Surrogate-model predictions

tetragonal AlInP2(001) [zincblende (100)] on top of orthorhombic SrBi2Ta2O9(100); estimated r2SCAN+rVV10; work of separation W_sep: 1.33 J/m^2
I41/amd Sn(110) on Pbca ZnSb(010); estimated r2SCAN+rVV10 (remark: this method failed a lab check: work of separation); work of separation W_sep: 0.85 J/m^2
film of Mo(110) on ζ-Fe2N-type V2C(111); estimated r2SCAN+rVV10 (remark: this method has passed no lab check, and failed one on pairs that react); work of separation W_sep: 4.52 J/m^2
Cu(111) on TiAl-ended Ti3AlC(111) (antiperovskite structure); estimated r2SCAN+rVV10 (remark: this method has passed no lab check, and failed one on pairs that react); work of separation W_sep: 3.69 J/m^2
cubic LaH2(110) on top of rhombohedral LiPb(01-12); estimated r2SCAN+rVV10; work of separation W_sep: 1.04 J/m^2
P63/mmc NbSe2(0001) on R-3m B6P(01-12); estimated r2SCAN+rVV10 (remark: this method failed a lab check: work of separation); work of separation W_sep: 1.4 J/m^2
zinc-blende BN(110) on top of tetragonal KAgO(110); estimated r2SCAN+rVV10; work of separation W_sep: 0.53 J/m^2
orthorhombic YGe(001) on top of cubic KBr(110); estimated r2SCAN+rVV10 (remark: this method failed a lab check: work of separation); work of separation W_sep: 0.53 J/m^2
tetragonal Ta2Si(211) on top of tetragonal TiAl3(001); estimated r2SCAN+rVV10; work of separation W_sep: 3.83 J/m^2
Fm-3m Al(100) on Fm-3m Mg2Ge(110); estimated r2SCAN+rVV10 (remark: this method failed a lab check: work of separation); work of separation W_sep: 1.29 J/m^2
tetragonal Zr2Ni(211) on top of hexagonal CdS(10-10); estimated r2SCAN+rVV10 (remark: this method failed a lab check: work of separation); work of separation W_sep: 2.11 J/m^2
trigonal CaZn2As2(0001) on top of cubic PbS(111); estimated r2SCAN+rVV10; work of separation W_sep: 0.64 J/m^2
tetragonal Cu2CdGeSe4(001) on top of orthorhombic PtGeSe(010); estimated r2SCAN+rVV10; work of separation W_sep: 0.67 J/m^2
tetragonal ZrSiSe(001) on top of trigonal CaZn2As2(0001); estimated r2SCAN+rVV10 (remark: this method failed a lab check: work of separation); work of separation W_sep: 0.5 J/m^2
tetragonal Pt2Si(100) on top of rhombohedral CdCl2(0001); estimated r2SCAN+rVV10 (remark: this method failed a lab check: work of separation); work of separation W_sep: 0.32 J/m^2
face-centered cubic Pt(111) on top of trigonal Ti6O(0001); estimated r2SCAN+rVV10; work of separation W_sep: 6.52 J/m^2
A15 Nb3Te(100) on top of orthorhombic Ru5Si3(010); estimated r2SCAN+rVV10; work of separation W_sep: 4.56 J/m^2
trigonal HfTe2(0001) on top of PuBr3-type DyCl3(021); estimated r2SCAN+rVV10 (remark: this method failed a lab check: work of separation); work of separation W_sep: 0.17 J/m^2
tetragonal MoO2(101) on top of tetragonal Ta2B(101); estimated r2SCAN+rVV10; work of separation W_sep: 4.02 J/m^2
CsCl-type TiTc(100) on top of cubic BaMoO3(111); estimated r2SCAN+rVV10; work of separation W_sep: 3.61 J/m^2
I4/m Nb5Se4(100) on Pnma SrCO3(101); estimated r2SCAN+rVV10 (remark: this method failed a lab check: work of separation); work of separation W_sep: 0.17 J/m^2
C49 HfGe2(010) on top of tetragonal ZnGa2Te4(100); estimated r2SCAN+rVV10 (remark: this method failed a lab check: work of separation); work of separation W_sep: 0.89 J/m^2
film of Co(0001) on Hf-terminated orthorhombic perovskite-type SrHfO3(101); estimated r2SCAN+rVV10 (remark: this method failed a lab check: a work of adhesion's change between two substrates); work of separation W_sep: 1.67 J/m^2
film of Pd(111) on FeSi-type RhSi(110); estimated r2SCAN+rVV10 (remark: this method has passed no lab check, and failed one on pairs that react); work of separation W_sep: 3.82 J/m^2